{"compound": "Cd2SnSiP4", "space_group": "I-4", "system": "Tm on Sn's site", "method": "an ML model of the study of a defect (r2SCAN, against HSE06's band edges)", "remark": "further charges may be stable", "defect formation energy for a midgap Fermi level, minimized over the allowed atomic chemical potentials [eV]": 1.7}
{"compound": "titanium tin silicide Ti4SnSi3", "space_group": "P2_1/m, monoclinic", "method": "ML-DFT (r2SCAN)", "direction-averaged coefficient of linear thermal expansion (CLTE) at 300 K [10⁻⁶/K]": 9}